Rough figures, taken from calculations and perturbed at random

When substitutional O on the C sublattice beside O at a C site in C in Fd-3m is calculated with approximate HSE06, the complex binding energy, O_C(-1) + O_C(0) → O_C–O_C(-1) is 4.61 eV.

When C at a site normally held by O directly beside substitutional Li on the Ga site in beta-Ga2O3 is calculated with approximate HSE06 (remark: C_O–Li_Ga(+4) has rearranged away from the named sites), the binding energy of the +4 complex is 7.15 eV.